Machine-learning estimates for real and hypothetical materials

melt-quenched amorphous Ga₁₂S₆₈Si₈Te₁₂ by an ML model of a learned potential -> density ρ 2.83 g cm⁻³
Ga₁₁Sc₃ [Immm] by ML-r2SCAN -> enthalpy of formation -0.35 eV/atom
AuHf [Pm-3m] by ML-r2SCAN -> room-temperature resistivity 31.1 uOhm cm
melt-quenched amorphous Ga₂₃Ge₁₈S₄₈Se₁₁ by ML-r²SCAN+D3 (remark: a learned potential made the glass) -> ΔEf -0.49 eV/atom
PaCsSb₂ [P-3m1] by ML-r²SCAN and r²SCAN+rVV10 -> static k value 18.1
BiPbTi₃ [C2/m], (11-1) facet by ML-r²SCAN+rVV10 -> surface energy per unit area 1.18 J/m2
LaScO3/NaNbO3 on SrTiO3(001) by an ML model of a dielectric-dependent hybrid + spin-orbit coupling (remark: this method failed a lab check) -> band offset VBM(first layer) − VBM(second layer) 0.15 eV
melt-quenched amorphous As₄₈Se₃₃Si₃Te₁₆ by ML-r²SCAN+D3 (remark: a learned potential made the glass) -> ΔEf 0.02 eV/atom